Machine-learning estimates for materials that may not exist.

ML-r2SCAN+rVV10 run on Hg4NiS5 (I-4) finished: bulk modulus = 63 GPa
ML-r2SCAN meta-GGA run on Sr3MgIn6Cu3Ir2 (P-4) finished: Re εr at 633 nm wavelength = -9
ML-r2SCAN+rVV10 run on KNa3CaP2 (P-1), at 300 K finished: median group velocity vg of the heat carriers = 2.4 km/s
ML-r2SCAN meta-GGA run on CaPt2B2C (I4/mmm) finished: interband contribution to ε2 at 2 eV = 17
ML-r2SCAN shifted to the HSE06 gap run on In2GeTe (I-42d) finished: long-wavelength refractive index = 3.7
ML-r2SCAN + spin-orbit coupling run on SnAgSbSe3 (P21/m) finished: SOC-induced valence-band spin splitting = 0.0 meV
ML-r2SCAN shifted to the HSE06 gap run on SrGeOS (Cm) finished: limiting efficiency of a 0.5-micrometre-thick solar cell based on the direct absorption spectrum = 9 %
ML-r2SCAN meta-GGA run on Sc2CrSnGe (P-3m1) finished: R(650 nm) = 50 %